# Neural-network predictions (not calculations)

At the ML-r2SCAN+rVV10 level, Im-3m Nb(111) on P-3m1 SnSe2(0001) (remark: this method failed a lab check) shows a work of separation of 3.68 J/m². At the ML-r2SCAN+rVV10 level, Fm-3m Cu(100) on Imma Zn2SnO4(001) [spinel (100)] (remark: this method failed a lab check) shows a work of separation of 1.61 J/m².